Machine-learning estimates, not calculations

When Na on Hf's site next to a vacancy of O in polar orthorhombic HfO2 is calculated with ML-estimated HSE06 (remark: shallow levels aren't counted), the transition level above valence band (+1/-1) is 1.19 eV. When a complex of tellurium substituting for nitrogen and a nitrogen interstitial in wurtzite AlN is calculated with ML-HSE06 (remark: shallow levels aren't counted), the E(+3/+2) − E_VBM is 0.61 eV. We ran ML-HSE06 on a nearest-neighbor pair of Ti replacing a C atom and an As atom occupying a C site in diamond (remark: shallow levels aren't counted) and found that its transition level above valence band (+1/0) is 2.77 eV. We ran ML-HSE06 on chlorine substituting for carbon paired with a palladium atom occupying a carbon site in 4H-SiC (remark: shallow levels aren't counted) and found that its transition level above valence band (0/-1) is 2.69 eV. When the Sr_Ga-W_Ga pair in wurtzite GaN is calculated with ML-HSE06 (remark: shallow levels aren't counted), the ε(+1/0) referenced to the valence band edge is 2.36 eV. We ran ML-estimated HSE06 on interstitial Cu directly beside the F_i defect in α-quartz SiO2 in P3221 (remark: shallow levels aren't counted) and found that its +1/0 thermodynamic level (from VBM) is 2.53 eV.